SrKF3 (space group Pm-3m)
functional: ML-r2SCAN
electron effective mass: 0.53 electron masses

Bi(0001)/monolayer TiS3 contact
functional: ML-r2SCAN+rVV10 with HSE06 band edges
remark: this method failed a lab check
electron barrier: 0.24 eV

glassy Ge53N27H20 (at.%, mass density 1.719 g cm⁻³)
functional: ML-r2SCAN+rVV10
remark: a learned potential made the glass
Young's modulus: 58 GPa

WIrTiO7 (space group P-1)
functional: ML-r2SCAN+rVV10
estimated band gap: 0.00 eV

La3Mn4C6F5 (space group R-3)
functional: ML-r2SCAN+D4
estimated band gap: 0.00 eV

TcCaO3 (space group Pm-3m)
functional: ML-r2SCAN
electron effective mass: 0.96 electron masses

glassy 56.6SiO2·15.6In2O3·16.2MgO·11.6ZnO
functional: ML-r2SCAN+rVV10
remark: a learned potential made the glass
formation energy: -2.53 eV/atom

melt-quenched amorphous Fe83Si13P4
functional: ML-r2SCAN
remark: a learned potential made the glass; the modulus is about 15% above a fully relaxed glass's
Young's modulus: 151 GPa

V3O5 (space group P-1), neutral O vacancy, O-rich
functional: ML-r2SCAN+U
formation energy: 5.05 eV

amorphous Sn54Zn24S22 oxide
functional: ML-r2SCAN with HSE06's shift
remark: a learned potential made the glass; this method failed a lab check
estimated Tauc gap: 2.95 eV

amorphous Hf91Si9 oxynitride with 42% N
functional: ML-r2SCAN
remark: a learned potential made the glass
static dielectric constant: 22.4

amorphous SiO2–HfO2 dielectric stack whose Sm–Lu–O interlayer contains 10.9×10¹⁴ cations per square centimetre (50% Sm and 50% Lu)
functional: ML-r2SCAN
remark: a learned potential made the glass; this method failed a lab check; the HfO2 is largely crystalline
threshold shift: -0.369 V

melt-quenched amorphous La71C29 (mass density 2.157 g cm⁻³)
functional: ML-r2SCAN+rVV10
remark: a learned potential made the glass
Young's modulus: 39.1 GPa

Ga2AsP(100) [zincblende (110)] on a MoSe2(0001) substrate
functional: ML-r2SCAN+rVV10 with HSE06 band edges
valence offset (film less substrate): 0.05 eV

TiC(100)/monolayer α-In2Se3 (tetrahedral In down) contact
functional: ML-r2SCAN+rVV10
unrelaxed work of separation: 0.34 J/m²

fcc Co(110) covered by CdBr2(0001) [4H polytype]
functional: ML-r2SCAN+rVV10
remark: this method failed a lab check
work of separation: 0.67 J/m²